According to ML-r2SCAN, the (110) tetragonal Nb-Ru-Pd-Sn compound Nb2RuPdSn2 surface (I-42d) (from the bulk band edges) has an ionization potential of 4.7 eV. At the ML-r²SCAN+rVV10 level, the (010) surface of orthorhombic cesium platinum sulfide (Cs2PtS2) (Immm) (from the bulk band edges) shows an ionization potential of 4.1 eV. According to ML-r2SCAN, the (001) monoclinic Ag5Hg4P8I5 surface (C2/m) (from the bulk band edges) has an ionization potential of 5.9 eV. According to ML-HSE06, the (110) surface of orthorhombic cesium selenide (Cs2Se5) (P2_12_12_1) (from the bulk band edges) has an ionization potential of 4.6 eV. According to ML-HSE06, the (100) tetragonal Sn5TeS4 surface (I4) (from the bulk band edges) has an ionization potential of 4.4 eV. According to ML-r2SCAN, the (0001) surface of GeSi5C6 (P3m1) (from the bulk band edges) has an ionization potential of 5.5 eV. At the ML-HSE06 level, the (10-11) rhombohedral Ag2AlIO6 surface (R3) (from the bulk band edges) shows an ionization potential of 7.0 eV. At the ML-r2SCAN level, the (213) surface of tetragonal cesium germanide (CsGe) (I4_1/acd) (from the bulk band edges) shows an ionization potential of 2.1 eV. According to ML-r²SCAN+rVV10, the (001) surface of RbAg2AuS2 (C2/m) (from the bulk band edges) has an ionization potential of 3.5 eV. At the ML-r2SCAN level, the (10-10) surface of rhombohedral rubidium gold fluoride (RbAuF6) (R-3) (from the bulk band edges) shows an ionization potential of 9.5 eV. According to ML-r2SCAN, the (001) tetragonal Sr7In17Te3P15 surface (P-4) (from the bulk band edges) has an ionization potential of 4.5 eV. According to ML-r²SCAN+rVV10, the (10-1) monoclinic Mn2Ga3SiAu3O15 surface (C2/m) (from the bulk band edges) has an ionization potential of 6.8 eV.